Machine-learning estimates, not calculations

When a film of cubic HfC(100) on cubic LaMg(110) is calculated with ML-r²SCAN+rVV10, the work of separation is 2.2 J/m².

We ran ML-r²SCAN+rVV10 on P63/mmc NbSe2(0001) on I4/mmm Pr2O2Te(101) (remark: this method failed a lab check: work of separation) and found that its work of separation is 0.69 J/m².

We ran ML-r²SCAN+rVV10 on I4/mmm MoSi2(001) on P63/mmc Ti2InN(0001) and found that its work of separation is 4.7 J/m².

We ran ML-r²SCAN+rVV10 on Ir(001) on HfC(001) (rock salt structure) (remark: this method has passed no lab check, and failed one on pairs that react) and found that its work of separation is 4.12 J/m².

We ran ML-r²SCAN+rVV10 on Im-3m Cr(111) on P63/mmc AuSn(0001) and found that its work of separation is 3.92 J/m².

When a film of Ti(0001) on TiSi₂(001) (C49 structure) is calculated with ML-r²SCAN+rVV10 (remark: this method has passed no lab check, and failed one on pairs that react), the work of separation is 4.1 J/m².

When P63/mmc Os(10-11) on Fm-3m Ir(111) is calculated with ML-r²SCAN+rVV10, the work of separation is 6.23 J/m².

We ran ML-r²SCAN+rVV10 on a film of WC-type ZrTe(112̄0) on rhombohedral PdCoO₂(0001) and found that its work of separation is 3.75 J/m².